amorphous Si57Al23La20 oxynitride with 59% N
functional: ML-r2SCAN+rVV10
remark: a learned potential made the glass
density: 3.89 g/cm³

BaAl2GeAs4 (space group I-4)
functional: ML-r2SCAN+rVV10
shear modulus: 26.8 GPa

Fe3Sb2 (space group P-3)
functional: ML-r2SCAN+rVV10
predicted band gap: 0.00 eV

(10-14) CsScO2 surface (space group R-3m), from the bulk band edges
functional: ML-DFT-r2SCAN
ionization potential: 3.37 eV

BeSiP2 (space group I-42d), Si-on-P antisite defect (Si(P))
functional: ML-r2SCAN with HSE06 band edges
remark: further charges may be stable
transition level above valence band (0/-1): 0.76 eV

amorphous Ge9Si5Te86
functional: an ML model of a learned potential
density: 5.40 g/cm³

Ir (001) coating on NaCl (110)
functional: ML-r2SCAN+rVV10 with HSE06 band edges
electron barrier: 2.85 eV

Rb2Bi2(SeO3)3F2 (space group Cm), F-on-O antisite defect (F(O))
functional: ML-r2SCAN with HSE06 band edges
remark: further charges may be stable
transition level above valence band (+1/0): 2.22 eV

glassy Se-As-Ge-In (19 at.% As, 10 at.% Ge and 7 at.% In, balance Se)
functional: ML-r2SCAN+rVV10
remark: a learned potential made the glass
density: 4.50 g/cm³

Rb7Ti2CO2F15 (space group P21)
functional: ML-DFT-r2SCAN
hole mass: 48 m_e

CrIr4Pt4 (space group I4/mmm)
functional: ML-DFT-r2SCAN
formation energy: -0.10 eV/atom

NbTeS bilayer
functional: ML-r2SCAN+rVV10
remark: this method failed a lab check
work of separation: 0.378 J/m²

KGaP2Se7 (space group C2)
functional: ML-DFT-r2SCAN
hole mass: 1.45 m_e

orthorhombic MoO3 (100) covered by tetragonal SrHCl (001)
functional: ML-r2SCAN+rVV10
remark: this method failed a lab check
work of separation: 0.18 J/m²

NaRuF7 (space group P21/c)
functional: ML-r2SCAN+rVV10
hole mass: 29.8 m_e

C19H15NO5 (space group P-1), (001) surface
functional: ML-RPBE
adsorption energy of NH3 by RPBE: -0.44 eV

Na15CuSi16O16N16 (space group P1)
functional: ML-DFT-r2SCAN
hole mass: 9.8 m_e

AgMg (110) coating on Sr-terminated SrHfO3 (010)
functional: ML-r2SCAN+rVV10
remark: this method failed a lab check
work of separation: 0.85 J/m²

La6Mg5Al (space group P-31m)
functional: ML-DFT-r2SCAN
shear modulus: 19.7 GPa

Lu3ScV2Ni2Pt4 (space group Pmmn)
functional: ML-DFT-r2SCAN
predicted band gap: 0.00 eV

Mn2Ru3 (space group I4/mmm)
functional: ML-DFT-r2SCAN
plasma frequency: 4.21 eV

cubic InP (110) grown on tetragonal Si3Ge (112) [diamond structure (110)]
functional: ML-r2SCAN+rVV10 with HSE06 band edges
valence offset (film less substrate): -0.66 eV

tetragonal La2O2Te (103) covered by hexagonal Sr (0001)
functional: ML-r2SCAN+rVV10
remark: this method failed a lab check
work of separation: 0.77 J/m²

glassy Si33.2La5.4O35N26.4
functional: ML-r2SCAN with HSE06's shift
remark: a learned potential made the glass; this method failed a lab check
predicted Tauc gap: 5.01 eV

BaCa11Cu12Bi12Se36 (space group P-1)
functional: ML-DFT-HSE06
predicted band gap: 1.22 eV

Y3AlN (space group Cmmm)
functional: ML-DFT-r2SCAN
predicted band gap: 0.00 eV

CuFeScIrO5 (space group P3m1)
functional: ML-DFT-r2SCAN
static dielectric constant: 20.0

Dy6WO12 (space group R-3)
functional: ML-DFT-HSE06
remark: 4f levels left out
predicted band gap: 4.49 eV

orthorhombic Si2N2O (110) covered by CsCl-type NdZn (110)
functional: ML-r2SCAN+rVV10
remark: this method failed a lab check
work of separation: 2.47 J/m²

Ba4Cu7GeO16 (space group P1)
functional: ML-r2SCAN+U and HSE06
electronic permittivity: 4.53

interface of Zn0.75Hg0.25Te with InSb0.4375P0.5625, pseudomorphic on InAs0.875P0.125(001)
functional: ML-HSE06 + spin-orbit coupling
remark: this method failed a lab check
electron barrier from the first layer into the second: -0.64 eV

NaFe4Pt2 (space group P4_2/mnm)
functional: ML-DFT-r2SCAN
plasma frequency: 4.34 eV